Surrogate-model predictions

| formula | space group | system | method | remark | result |
|---|---|---|---|---|---|
| In2O3 | Ia-3 | Cr in interstitial configuration with charge +2, bixbyite | ML-r2SCAN | - | hopping barrier for long-range diffusion 1.1 eV |
| alpha-quartz SiO2 | P3221 | single Nb atom replacing Si and the Zn_Si substitutional defect side by side | ML-estimated HSE06 | shallow levels aren't counted | thermodynamic charge transition level (-2/-3) from the valence band 7.74 eV |